* K6NiMo4O17 in Pnna: ML-r2SCAN+U+rVV10 formation energy -2.00 eV per atom
* Ca5Ga2As6 in Pbam, orthorhombic: ML-r2SCAN+rVV10, quasi-harmonic to first order mean linear thermal expansion coefficient at room temperature from r2SCAN 13.4 10⁻⁶/K